{"formula": "Zr3NiC4", "sg": "Immm", "case": "neutral Zr vacancy, Zr-rich", "xc": "ML-r2SCAN", "energy of formation [eV]": 5.47}
{"formula": "Zr(0001) on O-ended PdCoO2(0001) (delafossite structure)", "xc": "ML-r2SCAN+rVV10", "remark": "this method failed a lab check", "ideal work of separation (W_sep) [J m⁻²]": 5.91}